Estimates for ideal, clean interfaces

When cubic Co$_{2}$MnGa (110) with a tetragonal indium (110) overlayer is calculated with estimated r2SCAN+rVV10, the work per unit area to separate the interface into two free surfaces is 2.23 J/m².
When cubic yttrium nitride (100) with a cubic Nb$_{3}$Au (100) overlayer is calculated with estimated r2SCAN+rVV10 (remark: this method failed a lab check: work of separation), the work per unit area to separate the interface into two free surfaces is 2.05 J/m².
We ran estimated r2SCAN+rVV10 on cubic magnesium selenide (100) with a monoclinic Co$_{2}$Al$_{9}$ (001) overlayer (remark: this method failed a lab check: work of separation) and found that its work per unit area to separate the interface into two free surfaces is 0.81 J/m².
When hexagonal barium aluminate (0001) with a hexagonal praseodymium bromide (10-10) overlayer is calculated with estimated r2SCAN+rVV10, the work per unit area to separate the interface into two free surfaces is 0.41 J/m².
When hexagonal osmium (0001) with a monoclinic cobalt monogermanide (110) overlayer is calculated with estimated r2SCAN+rVV10, the work per unit area to separate the interface into two free surfaces is 4.6 J/m².
We ran estimated r2SCAN+rVV10 on cubic Nb$_{3}$Pt (111) with a trigonal silicon ditelluride (0001) overlayer and found that its work per unit area to separate the interface into two free surfaces is 3.26 J/m².
When Rh(111) on BeAl2O4(101) (olivine structure) is calculated with estimated r2SCAN+rVV10 (remark: this method failed a lab check: a work of adhesion's change between two substrates), the reversible work per unit area to separate the interface into two free surfaces is 1.44 J/m².
We ran estimated r2SCAN+rVV10 on hafnium oxide (010) [Pbca] with an orthorhombic Gd$_{3}$NbO$_{7}$ (010) overlayer and found that its work per unit area to separate the interface into two free surfaces is 2.19 J/m².
We ran estimated r2SCAN+rVV10 on cubic rubidium bromide (110) with a cubic germanium (100) overlayer and found that its work per unit area to separate the interface into two free surfaces is 0.41 J/m².
When tetragonal dititanium nitride (110) with a tetragonal tantalum dioxide (100) overlayer is calculated with estimated r2SCAN+rVV10, the work per unit area to separate the interface into two free surfaces is 2.56 J/m².
When F-43m BP(100) on P212121 Ag2SiO3(001) is calculated with estimated r2SCAN+rVV10, the work per unit area to separate the interface into two free surfaces is 3.03 J/m².
When hexagonal zinc (10-10) with a trigonal ditantalum nitride (10-10) overlayer is calculated with estimated r2SCAN+rVV10, the work per unit area to separate the interface into two free surfaces is 2.82 J/m².
When tetragonal SrAu$_{2}$O$_{4}$ (100) with a monoclinic Ni$_{3}$Sn$_{4}$ (001) overlayer is calculated with estimated r2SCAN+rVV10 (remark: this method failed a lab check: work of separation), the work per unit area to separate the interface into two free surfaces is 2.46 J/m².
We ran estimated r2SCAN+rVV10 on hexagonal yttrium disilicide (10-11) with an orthorhombic platinum monogermanide (101) overlayer and found that its work per unit area to separate the interface into two free surfaces is 2.16 J/m².
When hexagonal magnesium (0001) with a tetragonal pentamolybdenum trisilicide (110) overlayer is calculated with estimated r2SCAN+rVV10, the work per unit area to separate the interface into two free surfaces is 2.26 J/m².
We ran estimated r2SCAN+rVV10 on calcium (111)/sodium oxide (111) (antifluorite structure) (remark: this method failed a lab check: a work of adhesion's change between two substrates) and found that its reversible work per unit area to separate the interface into two free surfaces is 0.43 J/m².